Calculated results with some random noise added

Hf0.5Zr0.5O2 in hafnia's polar orthorhombic form, with Hf and Zr in alternate (001) planes, C on O's site next to a vacancy of O
functional: approximate HSE06
+3/+2 thermodynamic level below the CBM: 3.22 eV